Surrogate-model predictions

surrogate HSE06 run on α-quartz SiO2, substitutional As on the O sublattice diffusing with a O vacancy [-1] finished: migration enthalpy = 4.87 eV
ML-estimated HSE06 run on 2H-AlN, Mg on the Al site next to a Cl_i interstitial (remark: shallow levels aren't counted) finished: -1/-2 charge-state transition energy above the VBM = 3.81 eV
estimated HSE06 run on β-Ga2O3, interstitial O atom in the first coordination shell of Se substituting for O (remark: shallow levels aren't counted) finished: transition level above valence band (+5/+4) = 0.32 eV
surrogate r2SCAN run on SiC, Mn_C bound to a nearest-neighbour C vacancy carrying total charge -2, 4H finished: migration barrier = 3.87 eV
ML-estimated HSE06 run on monoclinic HfO2, Y on Hf's site next to interstitial Cr finished: binding energy of the neutral pair = 3.76 eV
ML-HSE06 run on ZnS [F-43m], Ti atom at an interstitial site in the +2 charge state, zinc-blende finished: migration barrier = 1.17 eV
ML-estimated HSE06 run on HfZrO4 [Pc], Sr on Hf's site next to W on Hf's site, an ordered alloy finished: pair binding energy at total charge -4 = -0.32 eV
ML-DFT-HSE06 run on corundum (Al₂O₃), K-on-Al substitution next to interstitial vanadium finished: binding energy for neutral defects (> 0 is attractive) = 9.35 eV
estimated HSE06 run on wurtzite GaN, Nb_Ga-Nb_Ga pair finished: binding energy (positive if they attract) (Fermi level at the valence band's top) = -1.64 eV
ML-HSE06 run on β-Si3N4, vacant N site next to a K atom at an interstitial site finished: binding energy with pair and constituents neutral = 4.56 eV
ML-estimated HSE06 run on HfSiO4 [I41/amd], complex of substitutional B on the Hf site and one F atom in place of a host O atom at nearest-neighbour separation finished: stabilization energy of the pair in B_Hf(-3) + F_O(-1) → B_Hf–F_O(-4) = 0.25 eV
ML-HSE06 run on rutile SnO2 [P42/mnm], nearest-neighbour configuration of La on the Sn sublattice and substitutional Cl on the O site (remark: shallow levels aren't counted) finished: location of ε(+1/0) above the valence band edge = 0.65 eV
estimated HSE06 run on bulk 2H-WS2, one Y atom in place of a host W atom paired with substitutional Y on the W site at nearest-neighbour distance finished: binding energy of the -3 complex = -0.62 eV
estimated r2SCAN run on ZrO2, Mo interstitial carrying total charge +2, tetragonal finished: migration barrier = 2.14 eV
estimated HSE06 run on zinc-blende ZnSe, Si at a site normally held by Zn adjacent to Cl on the Se sublattice finished: complex binding energy with E_F at mid-gap = -1 eV
ML-HSE06 run on InGaZnO4 [P2/m], nearest-neighbour configuration of a single Si atom replacing Ga and interstitial O, an ordered alloy (remark: shallow levels aren't counted) finished: +1/-1 charge-state transition energy above the VBM = 2.4 eV